Machine-learning estimates, not calculations

Q: What does ML-predicted r²SCAN+rVV10 give for Cu(111) on AlF3(11−20) (rhombohedral trifluoride structure) (remark: this method failed a lab check: a work of adhesion's change between two substrates)?
A: The separation work is 0.3 J/m².

Task: estimate the ML-predicted r²SCAN+rVV10 result for hexagonal carbon (0001)/Mg$_{3}$NF$_{3}$ (100) (remark: this method failed a lab check: work of separation).
Answer: ideal work of separation (W$_{sep}$) 0.4 J/m²

Task: estimate the ML-predicted r²SCAN+rVV10 result for nickel monoaluminide (110)/scandium monoselenide (100).
Answer: ideal work of separation (W$_{sep}$) 1.5 J/m²

Task: estimate the ML-predicted r²SCAN+rVV10 result for zirconium dodecaboride (100)/tungsten trioxide (001) (remark: this method failed a lab check: work of separation).
Answer: ideal work of separation (W$_{sep}$) 1.5 J/m²